These calculated values have been blurred a little, so none is exact

Crystal	Space group	Case	Theory	Remark	Result
ZrO2	P21/c	vacancy-mediated F diffusion, monoclinic, on O's site, paired with a vacancy of O, charge +3	approximate HSE06	The guest and the vacancy have formal charges of one sign, so they may repel, and be kept together only by the definition	migration barrier (within the (1 0 0) plane) 1.82 eV
wurtzite AlN	-	Ga in interstitial configuration in the +1 charge state	approximate HSE06	-	hopping barrier for long-range diffusion (within the (0 0 1) plane) 0.06 eV
monoclinic HfO2	-	In on Hf's site next to S on O's site	approximate HSE06	a level of In_Hf–S_O may be missing	binding energy with pair and constituents neutral 2.03 eV
SiC	F-43m	He(i)^0, 3C	approximate HSE06	-	hopping barrier for long-range diffusion (in all three dimensions) 1.66 eV
HfZrO4	Pc	nearest-neighbour configuration of F occupying one O site and the Ta-on-Hf substitution, an ordered alloy	approximate HSE06	-	binding energy (positive if they attract) (F_O(+1) + Ta_Hf(+1) → F_O–Ta_Hf(+2)) -0.36 eV
wurtzite ZnO	P63mc	first-neighbour pair formed by the Zn monovacancy and the Sn-on-Zn substitution	approximate HSE06	-	(+2/+1) level measured from the valence band maximum 0.42 eV
silicon	-	In_Si-Ni_i complex	approximate HSE06	-	charge-neutral pair binding energy 0.43 eV
Ir	Fm-3m	vacancy-mediated Pd_Ir (V_Ir partner), fcc	approximate r2SCAN	-	long-range migration barrier (in all three dimensions) 2.5 eV